Estimates, from a fitted model

Each compound, then its ML-estimated shear modulus [GPa]
barium tantalum aluminum nitride (Ba$_2$TaAlN$_4$) = 45.9
Ta0.22Ti2.78Al0.81C2 = 130
cubic thallium phosphide (TlP) (Pm$\bar{3}$m, no. 221) = 24.0
O2P = 18.0
chromium bismuth molybdenum sulfide (CrBiMoS$_6$) = 25.3
Ge$_{1.4}$Mg$_{0.6}$Si$_{0.49}$Sn$_{0.5}$Bi$_{0.01}$ = 32.6
Al$_{0.498}$Sn$_{0.494}$Ni$_{0.708}$Ir$_{0.3}$ intermetallic = 60
Ni$_2$GeH$_2$O$_5$ = 55
Ta$_5$Sb$_7$S$_{30}$ = 16.1
Co$_2$TcBr$_6$Cl$_4$ = 6.2
Pd4Sb6.9Si5.1 = 33.7
Ga$_2$Ni intermetallic = 43.9
Cs$_5$Sb$_3$I$_{14}$ = 6.4
zirconium titanium carbide (Zr$_{0.8}$Ti$_{0.2}$C) = 170
RbSi$_{0.9}$Ge$_{0.1}$ = 7.8
Cu$_{0.97}$Ni$_{0.03}$ intermetallic = 49.5